Source of all values: a machine-learned model estimating the named method's output, not calculations or measurements. Some random noise has been added.

With ML-predicted HSE06, the pair dissociation energy (energy needed to split the neutral pair into isolated neutral defects) for Bi substituting for Si and the N_i defect on neighbouring sites in SiGe is 0.91 eV.
Applied to Pt(001) on IrO2(110) (rutile structure) with 13.0 atoms/nm² of H trapped beneath the film (remark: not checked against measurements), ML-predicted r2SCAN gives the work of separation as 0.53 J/m2.
Note on the Rh(111)/β-NaFeO2-type LiGaO2(010) boundary decorated with B impurities at 1.1e15 cm⁻² (remark: not checked against measurements): impurity-modified work of separation with ML-predicted r2SCAN is 2.1 J/m2.
This section concerns interstitial Ru at the junction of Zr5Ge3 and Si(001) (remark: an idealized interface), whose segregation energy (best interface site versus semiconductor bulk, negative values favour pile-up) in ML-predicted r2SCAN is -2.57 eV.
ML-predicted r2SCAN predicts the best-site segregation energy for a single Mg atom replacing Si at the plane of contact between Pd and Si(110) (remark: an idealized interface) to be -2.9 eV.
The work of separation after relaxation obtained with ML-predicted r2SCAN+rVV10 for an interface holding C at a dose of 5.2e14 cm^-2 between Ag(111) and α-MoB-type WB(112) (remark: this method has passed no lab check, and failed one on pairs that react) is about 1.9 J/m².
Q: What is the ML-predicted r2SCAN bulk-to-interface transfer energy (dopant energy at the best interface site minus that in the semiconductor) for the Si_Ge substitutional defect placed at the Er5Si3-on-Ge(001) interface (remark: an idealized interface)? A: -0.18 eV.
For the nearest-neighbour pair of the N-on-Si substitution and Bi substituting for Si in SiGe, ordered as zinc blende (the real alloy is random) (remark: all defects neutral), the pairwise binding energy expected from ML-predicted HSE06 is 0.7 eV.
As for the interface between Pt(111) and Ni2B(101) (CuAl2 structure) containing 13.6 atoms of O per square nanometre (remark: this method has passed no lab check, and failed one on pairs that react), the relaxed work of adhesion with ML-predicted r2SCAN+rVV10 comes out at 0.1 J/m2.
For the pairwise binding energy of germanium with one Cu atom in an interstitial position sitting right next to an interstitial Li atom (remark: all defects neutral), ML-predicted HSE06 yields 0.9 eV.
